Learned estimates of DFT results (not simulated directly).

| compound | symmetry | system | method | remark | result |
|---|---|---|---|---|---|
| glassy silicon calcium oxynitride (Si$_{0.64}$Ca$_{0.36}$O$_{1.276}$N$_{0.243}$) | - | - | ML-r2SCAN with HSE06's shift | a learned potential made the glass; this method failed a lab check | refractive index at 633 nm 1.67 |
| Na$_3$CrF$_6$ | Pna2$_1$ | - | ML-r2SCAN+U and HSE06 | - | elastic constant (C13) 31 GPa |
| LaAuBi | P63/mmc | - | ML-r2SCAN+rVV10 | - | vibrational free energy (200 K) -30 meV/atom |
| CsYSnTe3 | P21/m | - | ML-r2SCAN+rVV10 shifted to the HSE06 gap | - | birefringence at long wavelengths 0.5 |
| ScVMo$_2$ | P4/mmm | - | ML-r2SCAN meta-GGA | - | density 7.3 g/cm³ |
| Ba$_3$RaCd$_2$Ni$_2$As$_6$Rh$_4$ | P1 | - | ML-r2SCAN meta-GGA | - | rms Fermi velocity 3.2 ×10⁵ m/s |
| K$_5$HBr$_4$ | R$\bar{3}$m | - | ML-r2SCAN+rVV10 | - | hole density of states mass 13 m_e |
| Sc$_2$ZrFe$_5$B$_2$ | P4/mbm | - | ML-r2SCAN meta-GGA | - | reflectance (dip in reflectance) 46 % |
| Zr$_4$Ti$_2$Co$_3$ | C2/m | (111) slab | ML-r2SCAN meta-GGA | - | tensile surface stress averaged over directions 1.5 N/m |
| Sr$_3$Zn$_4$Cu$_5$P$_8$Pd$_3$ | P3m1 | - | ML-r2SCAN meta-GGA | - | formation energy with spin-orbit coupling -0.6 eV/atom |
| V$_3$IrCr$_2$ | P4/mmm | - | ML-r2SCAN meta-GGA | - | Curie Weiss temperature -2608 K |
| GeCoIrZn | F$\bar{4}$3m | - | ML-r2SCAN meta-GGA | - | transverse sound speed 2.2 km/s |